The numbers that follow are not calculations or measurements: all are machine-learned estimates of what the specified method would give. Some random noise has been added.

Result for one Cl atom in place of a host As atom immediately neighbouring the Ti interstitial in In0.5Ga0.5As, with In and Ga in alternate (001) planes (the real alloy is mostly random), ML-HSE06 level, binding energy (drop in energy from two distant neutral defects to one neutral pair): 0.2 eV.
The value we adopt for the ML-r2SCAN relaxed work of separation (impurity left on the energetically preferred surface) of B-ended ReB2(0001) (rhenium diboride structure) coated with Au(111), with S at a dose of 1.2e15 cm^-2 at the boundary (remark: not checked against measurements) is 0.0 J/m2.
Applied to a single H interstitial bound to a vacant site bordered by three B in substitutional positions in silicon, ML-HSE06 gives the capture energy (drop in energy on adding one neutral interstitial to the neutral cluster) as about 3.0 eV.
Here the association energy (energy released on pairing, with all species neutral) for the 1NN complex of an adsorbed Ti atom with the H_S substitutional defect in monolayer WS2 is given by ML-HSE06 as 2.9 eV.
Entry for a single N atom replacing Si at the buried interface of Ti5Ge3 (Mn5Si3 type)-covered SiGe(110) (remark: an idealized interface): ML-r2SCAN interface segregation energy (referenced to the dopant inside the semiconductor, negative if the best interface site attracts it) = -3.7 eV.
Next is a single Se atom replacing O directly beside an interstitial O atom in α-quartz SiO2, where ML-HSE06 puts the association energy (energy released on pairing, with all species neutral) at 1.3 eV.
The ML-r2SCAN data give the interface segregation energy for interstitial N where Bi (arsenic type) meets Ge(001) (remark: an idealized interface) as -1.3 eV.
Density functional theory with ML-HSE06 puts the defect-pair binding energy for a single Cu interstitial and one Cl atom in an interstitial position side by side in zinc-blende ZnTe (remark: all defects neutral) at 2.0 eV.
With ML-HSE06, the overall binding energy for the vacancy-dopant cluster GeBiV in Si (Fd-3m) (remark: all defects neutral) is 2.9 eV.
ML-HSE06 predicts the pair binding energy (energy of the isolated neutral defects minus that of the neutral pair) for the nearest-neighbour pair of Cl at an interstitial site and Sr at a site normally held by Al in α-Al2O3 to be about 2.1 eV.
Q: What is the ML-HSE06 pair binding energy (neutral charge states, negative if unbound) for bulk 2H-WS2 containing a single Na interstitial and the Fe_W substitutional defect as nearest neighbours? A: about 1.16 eV.
ML-HSE06 | a single O vacancy and one Ga atom in place of a host Zr atom on neighbouring sites in ZrSiO4 | neutral-pair binding energy | 4.4 eV
The segregation energy (best interface site versus semiconductor bulk, negative values favour pile-up) that ML-r2SCAN assigns to HfGe2 on Si(001) with a single Al interstitial at the interface (remark: an idealized interface) is -1.9 eV.
We report the ML-HSE06 binding energy (neutral pair relative to its separate neutral parts, positive if bound) for a vacancy left by a missing Sb atom as a nearest neighbour of Mn occupying one Ga site in GaSb (F-43m) as 0.9 eV.
With the ML-HSE06 functional, the pairing energy (isolated neutral defects minus neutral pair, positive if bound) for an interstitial Ni atom next to Nb on the Al sublattice in α-Al2O3 works out to about 1.5 eV.
